Machine-learning estimates, not calculations

With surrogate HSE06, we obtain for an empty O lattice site in the first coordination shell of the N_i defect in monoclinic HfO2 (remark: shallow levels aren't counted) a thermodynamic +3/+1 level above the valence band of 1.59 eV.
Calculations on a complex of a Ga_Sb substitution and yttrium replacing a gallium atom in zinc-blende GaSb with estimated HSE06 yield a binding energy (positive if they attract) (Fermi level at the valence band's top) of 0.41 eV.
With estimated r2SCAN, we obtain for N migration by the interstitial mechanism in SiC in F-43m (3C, charge +3) an energy barrier for diffusion (excluding formation) of 2.82 eV.
With ML-predicted HSE06, we obtain for the nearest-neighbour pair of one Ni atom in an interstitial position and one F atom in place of a host As atom in ZB GaAs (remark: shallow levels aren't counted) a charge transition level (+2/0) below the conduction band minimum of 0.74 eV.
Calculations on Y substituting for Ti directly beside substitutional Te on the O site in anatase TiO2 with surrogate HSE06 (remark: shallow levels aren't counted) yield a position of the +5/+3 level above the VBM of 1.54 eV.
Calculations on C at a site normally held by Sn in the first coordination shell of Y on the Sn sublattice in rutile SnO2 with surrogate HSE06 yield a pair binding energy (C_Sn(+1) + Y_Sn(0) → C_Sn–Y_Sn(+1)) of 1.48 eV.
Calculations on carbon in place of one oxygen atom paired with a vacancy on the oxygen site in rutile GeO2 with ML-predicted HSE06 yield a binding energy of the 0 complex of 1.97 eV.
Calculations on a nearest-neighbor pair of titanium on the hafnium site and sulfur replacing an oxygen atom in Hf0.5Zr0.5O2 in hafnia's polar orthorhombic form, with Hf and Zr in alternate (001) planes with ML-HSE06 yield a binding energy (positive if they attract) (S_O(0) + Ti_Hf(-2) → S_O–Ti_Hf(-2)) of 0.66 eV.
Calculations on the C_i defect immediately neighbouring the Li_Y substitutional defect in bixbyite Y2O3 with ML-estimated HSE06 yield an energy released by the reaction Li_Y(-2) + C_i(+1) → Li_Y–C_i(-1) of 1.87 eV.
With ML-HSE06, we obtain for a B atom occupying a Zr site paired with a Cu_Zr substitution in monoclinic ZrO2 a complex binding energy, B_Zr(+1) + Cu_Zr(+1) → B_Zr–Cu_Zr(+2) of 1.32 eV.
Calculations on the As_O substitutional defect adjacent to Sn substituting for Ga in β-Ga2O3 with ML-predicted HSE06 yield a pair binding energy (As_O(+5) + Sn_Ga(+1) → As_O–Sn_Ga(+6)) of -1.74 eV.
Calculations on the C_O-V_O pair in charge state -2 in zircon, ZrSiO4 with surrogate HSE06 yield an activation energy for migration of 3.96 eV.
With estimated HSE06, we obtain for the Ti_Ga-Zn_Ga complex in zinc-blende GaP a binding energy (positive if they attract) (between neutral defects) of 1.41 eV.
Calculations on C at a site normally held by Zn next to a single Al atom replacing Zn in wurtzite ZnO with ML-predicted HSE06 yield a binding energy (Fermi level at the conduction band's bottom) of 0.27 eV.
With estimated HSE06, we obtain for a single Mo atom replacing Al adjacent to Y at a site normally held by Al in alpha-Al2O3 in R-3c (remark: shallow levels aren't counted) an energy of the +2/+1 transition above the valence band top of 2.67 eV.
With estimated HSE06, we obtain for the N monovacancy directly beside Si on the Ga sublattice in alpha-GaN a pair binding energy at total charge +1 of -0.27 eV.
With ML-predicted HSE06, we obtain for one Al atom in place of a host Si atom immediately neighbouring substitutional N on the O site in quartz (SiO2) in P3221 a fixed-charge binding energy (q = +2) of 2.66 eV.
Calculations on Cl on C's site next to N on C's site in C in Fd-3m with estimated HSE06 yield a binding energy in the neutral charge state of 3.9 eV.
Calculations on sodium substituting for indium paired with an extra, interstitial lithium atom in bixbyite In2O3 in Ia-3 with ML-predicted HSE06 yield a neutral complex dissociation energy of 2.63 eV.
Calculations on the Ge_Si-Zn_Si complex in beta-Si3N4 in P63/m with ML-predicted HSE06 (remark: shallow levels aren't counted) yield a -1/-2 ionization level above the VBM of 1.54 eV.
Calculations on Al at a site normally held by Si and Au at a site normally held by Si on neighbouring sites in silicon with ML-estimated HSE06 (remark: shallow levels aren't counted) yield a +1/0 transition level relative to the CBM (downward) of 1.01 eV.
Calculations on the Te_Ge-O_i pair in germanium with estimated HSE06 yield a E_B (neutral) of 0.11 eV.
Calculations on interstitially diffusing Si, q = 0 in crystalline InGaZnO4, with Ga and Zn ordered in rows with ML-predicted HSE06 yield a migration energy of 0.83 eV.
Calculations on a complex of potassium replacing an aluminum atom and a tin atom occupying an aluminum site in 2H-AlN with ML-estimated HSE06 (remark: shallow levels aren't counted) yield a transition level below conduction band (+1/0) of 4.34 eV.
Calculations on the nearest-neighbour configuration of the Mg_Ca substitutional defect and the Ta_Ca substitutional defect in fluorite CaF2 with ML-estimated HSE06 (remark: shallow levels aren't counted) yield an energy of the +3/+2 transition above the valence band top of 4.29 eV.
Calculations on the B_N-Cu_B complex in hexagonal BN with ML-HSE06 yield a binding energy (positive if they attract) (B_N(0) + Cu_B(-1) → B_N–Cu_B(-1)) of 2.37 eV.
Calculations on the C-on-La substitution paired with the In_La substitutional defect at nearest-neighbour distance in hexagonal La2O3 with ML-estimated HSE06 yield a binding energy (positive if they attract) (C_La(-3) + In_La(0) → C_La–In_La(-3)) of 0.52 eV.
With surrogate HSE06, we obtain for mobile interstitial Hf in the 0 charge state in BAs in F-43m (zinc-blende) a rate-limiting migration barrier of 2.53 eV.